Estimated by a model fitted to DFT

CuZn(110) on α-cristobalite-structured SiO$_2$(111) was studied in surrogate r²SCAN+rVV10 (remark: this method failed a lab check: a work of adhesion's change between two substrates), where its work of separation equals 0.6 J/m².
a film of monoclinic BiO$_2$(100) on cubic C(110) was studied in surrogate r²SCAN+rVV10, where its work of separation equals 0.5 J/m².
Within surrogate r²SCAN+rVV10, a film of hexagonal Co(0001) on cubic ScAl$_3$(100) is found to have a work of separation of 3.8 J/m².
Within surrogate r²SCAN+rVV10, I4/mcm Mo2B(211) on Pm-3m SrTiO3(100) (remark: this method failed a lab check: work of separation) is found to have a work of separation of 2.2 J/m².
Within surrogate r²SCAN+rVV10, Ag(111) on MoSi-terminated Mo$_3$Si(001) (remark: this method has passed no lab check, and failed one on pairs that react) is found to have a work of separation of 2.5 J/m².
Within surrogate r²SCAN+rVV10, Fm-3m ThGe(100) on Pnma NiGe(011) is found to have a work of separation of 1.9 J/m².
Within surrogate r²SCAN+rVV10, a film of trigonal ZrS$_2$(0001) on tetragonal CsAgO(110) is found to have a work of separation of 0.4 J/m².
Al(001) on N-terminated Ti$_3$AlN(001) was studied in surrogate r²SCAN+rVV10 (remark: this method has passed no lab check, and failed one on pairs that react), where its work of separation equals 2.3 J/m².
Within surrogate r²SCAN+rVV10, a film of rhombohedral Bi(0001) on cubic Ba$_3$SnO(111) is found to have a work of separation of 1 J/m².
Within surrogate r²SCAN+rVV10, a film of hexagonal NbB$_2$(0001) on CsCl-type HoHg(111) is found to have a work of separation of 3.5 J/m².
a film of SiC(110) (F-43m) on orthorhombic Rh$_2$O$_3$(001) was studied in surrogate r²SCAN+rVV10, where its work of separation equals 3.9 J/m².
a film of AlB2-type ThNi$_2$(0001) on CsCl-type NdHg(111) was studied in surrogate r²SCAN+rVV10, where its work of separation equals 3 J/m².
a film of hexagonal Hf(0001) on bcc Mo(100) was studied in surrogate r²SCAN+rVV10, where its work of separation equals 5 J/m².
a film of trigonal Te(10-10) on trigonal BaZnO$_2$(10-10) was studied in surrogate r²SCAN+rVV10, where its work of separation equals 0.7 J/m².
a film of hexagonal LaGa$_2$(0001) on orthorhombic Pt$_3$Ge$_2$(001) was studied in surrogate r²SCAN+rVV10, where its work of separation equals 2.8 J/m².
P4/mmm TiAlN2(001) [rock salt (100)] on P6/mmm VB2(10-12) was studied in surrogate r²SCAN+rVV10, where its work of separation equals 4.2 J/m².